Estimates, from a fitted model

# ML-estimated fundamental band gap [eV]; ML-estimated formation enthalpy [eV/atom]; ML-estimated highest phonon frequency [THz]
PbS0.9O0.1 | 0.63 -0.53 3.82
Nb0.03Mo0.97S2 | 1.84 -0.99 14.0
CuGa0.7Cr0.3O2 | 2.73 -1.64 22.5
Ag2GeMoO6 | 2.82 -1.40 27.8
SrMgGeSe4 | 2.41 -1.24 10.00
Eu3TaBS7 | 1.49 -1.72 20.8
La2MoS11Te3 | 1.68 -0.86 13.9
Fe0.45Ga14.55H22O3 | 3.33 -0.23 64.9
AlN0.8B0.2 | 3.31 -1.17 27.0
RbHo2Ag3Se5 | 1.76 -1.24 6.11
EuTe0.9S0.1 | 1.94 -1.98 4.35
ZnS0.77O0.23 | 3.07 -1.17 13.9
Zn0.49Mn2.51O4 | 2.15 -2.02 20.1
Te6O11I2 (space group Cmcm) | 2.93 -0.99 20.9
Cs3GaS3 | 3.57 -1.37 11.1
Ta11(FeO6)5 | 2.37 -2.76 26.3
Ba3Zr4ZnN8 | 2.04 -1.45 21.9
Ce2KLiSe4 | 2.22 -2.00 7.91
Tl2TeO0.12S2.88 | 1.63 -0.23 13.1
Sr4Zr3RuO12 | 1.83 -3.26 23.9
LiZr0.1Ti0.9Cu3S4 | 2.18 -0.93 13.9
Ba0.64MoO4Sr0.36 | 4.47 -2.67 27.0
ErBi0.8Gd0.2W2O9 (space group Pnma) | 3.43 -2.51 27.9
Cu2CdGeS2.9O1.1 | 2.00 -0.70 17.5